Machine-learning estimates for possibly hypothetical materials (not calculations)

We ran ML-r2SCAN+rVV10 on TiAl (101) on top of Mo-terminated Mo₃Si (001) (A15 type) (remark: this method failed a lab check) and found that its work of interfacial separation per unit area is 3.8 J m⁻². When Bi (0001) on MgBe₂N₂ (0001) is calculated with ML-r2SCAN+rVV10 with HSE06 band edges (remark: this method failed a lab check), the n-type Schottky barrier height is 4.0 eV. When Mg₃Mn₂Co₂O₇ (No. 71) is calculated with ML-r2SCAN+U, the shear modulus G is 92 GPa. We ran ML-r2SCAN and r2SCAN+rVV10 on Cs₂LiScI₆ (No. 166) and found that its electronic dielectric constant is 3.9. We ran ML-r²SCAN on the (111) surface of yttrium phosphide (No. 63) and found that its surface energy is 0.9 J m⁻². When Cu (001) on top of CaF₂ (110) (fluorite type) is calculated with ML-r2SCAN+rVV10 with HSE06 band edges, the n-type Schottky barrier height is 4.2 eV. We ran ML-r2SCAN+rVV10 with HSE06 band edges on Cu3Au(111) on AlF3(11−20) (rhombohedral trifluoride structure) and found that its n-type Schottky barrier height is 1.8 eV. When Gd3Al5O12 (I-4m2) is calculated with ML-r2SCAN+U, the E_form is -3.6 eV atom⁻¹. When Bi₅V₃I (No. 193) is calculated with ML-r²SCAN, the ωp is 2.0 eV. We ran ML-r²SCAN on rock salt lutetium nitride (remark: without LO-TO splitting) and found that its ω_max(Γ) is 198 cm-1. We ran ML-HSE06 + SOC on InAs0.9375P0.0625/In0.0625Al0.9375As on GaSb(110) (remark: this method failed a lab check) and found that its CBO (In₀.₀₆₂₅Al₀.₉₃₇₅As relative to InAs₀.₉₃₇₅P₀.₀₆₂₅) is 0.8 eV. When ML WSe₂ on a ZrSiS electrode is calculated with ML-r2SCAN+rVV10, the energy per unit area to separate the interface into unrelaxed slabs is 0.3 J m⁻². When Ca₃OTe₂ (No. 15) is calculated with ML-r²SCAN, the estimated band-gap energy is 2.5 eV. We ran ML-r2SCAN with HSE06's shift on a-In₀.₀₄Ge₀.₈Sb₀.₀₈Te₀.₀₈ (remark: a learned potential made the glass; this method failed a lab check) and found that its estimated Tauc band gap is 0.3 eV. When the (001) surface of La₄Co₂Pd₅ (No. 12) is calculated with ML-r²SCAN, the work function φ is 2.8 eV. When K2YScTlInS6 (C2/c) is calculated with ML-HSEsol, the electronic dielectric constant is 5.6. When SrLa₂Nb₂WO₁₂ (No. 14) (300 K) is calculated with ML-r²SCAN, the lattice thermal conductivity κ_pure of isotopically pure material is 1.6 W/(m·K). When Pᵢ in Zn₂AlPTe₂ (No. 36) (growth conditions giving the lowest defect formation energy) is calculated with ML-r2SCAN+rVV10 with HSE06 band edges (remark: further charges may be stable), the defect formation enthalpy with the Fermi energy at midgap is 2.5 eV. We ran ML-r2SCAN with hybrid band edges on Al₀.₉Y₀.₁O₁.₅/SiGe (remark: a learned potential made the glass; this method failed a lab check) and found that its electron injection barrier is 2.1 eV. We ran ML-r²SCAN on crystalline Au3V on amorphous ZrO2 with 4.5 O/nm² between them (remark: a learned potential made the glass) and found that its work per unit area to separate the interface without relaxation is 2.7 J m⁻². When ML MoSSe (Se side down) on a Pb (100) electrode is calculated with ML-r2SCAN+rVV10 with HSE06 band edges (remark: this method failed a lab check), the n-type Schottky barrier height is 0.6 eV. When calcium indate (No. 227) is calculated with ML-r2SCAN+U and HSE06, the static dielectric constant κ is 9. When C₁₀H₄Cl₄N₂O₂ (No. 15) is calculated with ML-r2SCAN+rVV10, the E_form is -0.2 eV atom⁻¹. We ran ML-r2SCAN+rVV10 on Gd₈Bi₃BO₈ (No. 12) and found that its estimated band-gap energy is 0.1 eV.